Output of a DFT surrogate

ML-DFT-r2SCAN run on amorphous Mg0.45Ca0.31B0.24O1.12 (remark: a learned potential made the glass) finished: static relative permittivity ε_r = 10.1
ML-r²SCAN with hybrid band edges run on amorphous Hf0.9Si0.1O2 on 4H-SiC (remark: a learned potential made the glass; this method failed a lab check) finished: conduction band offset (Hf0.9Si0.1O2 minus 4H-SiC) = 1.08 eV
ML-r²SCAN+U and HSE06 run on mercury tin fluoride HgSnF6 (P-1) finished: static dielectric constant = 7.1
ML-DFT-r2SCAN run on AlGe2C2N (R3m), (11-20) surface finished: ionisation energy = 5.21 eV
ML-r²SCAN with hybrid band edges run on amorphous Sc0.7Mg0.3O0.82N0.35/4H-SiC (remark: a learned potential made the glass; this method failed a lab check) finished: conduction band offset (Sc0.7Mg0.3O0.82N0.35 minus 4H-SiC) = 0.08 eV
ML-r²SCAN+rVV10 run on Rh (001) in contact with Ti-terminated Ti3AlC2 (0001) (312 MAX structure) (remark: this method failed a lab check) finished: ideal work of separation = 6.26 J m⁻²
ML-DFT-HSE06 run on amorphous Y0.67Si0.33O1.67 (remark: a learned potential made the glass) finished: estimated band gap including tail states = 5.43 eV
ML-RPBE run on Pd-Ag compound Pd5Ag4 (P21/c), (10-1) surface plane finished: energy of fluorine adsorption with the revised Perdew–Burke–Ernzerhof (RPBE) functional = 0.58 eV
ML-r²SCAN+rVV10 run on RbUBS4 (P21/m), temp. 300 K finished: lattice thermal conductivity κ_l in the absence of isotopic disorder = 1.30 W m⁻¹ K⁻¹
ML-r²SCAN+rVV10 run on AlGa3Sb4 (P-43m), Ga and Al on each other's sites, charge: 0 finished: defect formation energy E_form of a closely spaced antisite pair = -0.06 eV
ML-r²SCAN+rVV10, quasi-harmonic to first order run on Al4Zn4CuSb3Te2Se4 (P21/c) finished: mean linear thermal expansion coefficient at 300 K from r2SCAN = 7.1 ×10⁻⁶ K⁻¹
ML-r²SCAN+D3 run on amorphous As0.3Sb0.13Se0.57 (remark: a learned potential made the glass) finished: formation energy per atom = -0.06 eV per atom
ML-HSE06+SOC run on junction between InxGa1−xAs (x = 0.0625) and AlxGa1−xAs (x = 0.75), (001) orientation, at the in-plane lattice constant of Al0.5Ga0.5As (remark: this method failed a lab check) finished: ΔE_v (In0.0625Ga0.9375As relative to Al0.75Ga0.25As) = 0.47 eV
ML-DFT-r2SCAN run on Ti3VN (Pm-3m), (111) surface finished: E_vac − E_F = 4.59 eV
ML-RPBE run on La2Zn12P7 (P-6), (10-10) surface finished: adsorption energy of OH calculated with the RPBE functional = -1.24 eV
ML-r²SCAN+rVV10 with HSE06 band edges run on Ta(110) on Ga2O3(100) (β-gallia structure) finished: n-type barrier height = 0.18 eV
ML-DFT-r2SCAN run on Cs2TlIBr2 (P-3m1) finished: formation energy = -1.59 eV per atom
ML-r²SCAN+rVV10 run on C2/m CoGe(100) on Pm-3m PrHg(111) (remark: this method failed a lab check) finished: ideal work of separation = 2.61 J m⁻²
ML-r²SCAN+rVV10 with HSE06 band edges run on ML α-In2Se3 (octahedral In down) contacted by NbC (100) (remark: this method failed a lab check) finished: n-type barrier height = -0.53 eV
an ML model of a learned potential run on amorphous Ge0.11As0.34Se0.41S0.14 finished: density = 3.90 g cm⁻³
ML-HSEsol run on MgOsGeAl2Si (C2) (remark: without LO-TO splitting) finished: top zone-centre optical mode = 447 cm-1
ML-DFT-r2SCAN run on potassium lithium aluminum fluoride K2LiAlF6 (P21/c) finished: rigidity modulus = 29.1 GPa
ML-DFT-HSE06 run on rubidium potassium platinum oxide RbK2PtO4 (I-4m2), (100) surface plane, from the bulk band edges finished: ionisation energy = 4.62 eV
ML-r²SCAN+rVV10 run on Na3Li5Hg3Cl6F8 (I4/m), Hg–Li antisite pair, charge: 0 finished: defect formation energy E_form of a closely spaced antisite pair = 0.74 eV
ML-r²SCAN+rVV10 with HSE06 band edges run on rhombohedral RbSmSe2 (0001) on top of trigonal MgI2 (0001) (remark: 4f levels left out) finished: ΔE_v (RbSmSe2 relative to MgI2) = 4.10 eV
ML-DFT-r2SCAN run on tantalum silicide Ta3Si (P42/n), Si–Ta antisite pair, charge: 0 finished: defect formation energy E_form of a closely spaced antisite pair = 3.85 eV
ML-DFT-r2SCAN run on La3Pt8Sn (R3m) finished: formation energy = -0.99 eV per atom
ML-DFT-HSE06 run on Ba2GeTiN4 (P-1) finished: static dielectric constant = 18.7
ML-DFT-r2SCAN run on zirconium iridium bismuth arsenide Zr2Ir2BiAs (Pm) finished: estimated bandgap energy = 0.48 eV
ML-r²SCAN+rVV10 run on BaRu2Sb2 (I4/mmm) finished: rigidity modulus = 41.3 GPa
ML-DFT-r2SCAN run on amorphous Hf81Si15Al4 oxynitride with 66% N (remark: a learned potential made the glass) finished: static relative permittivity ε_r = 22.4
ML-DFT-r2SCAN run on K3Ba2P (R-3m) finished: estimated bandgap energy = 0.00 eV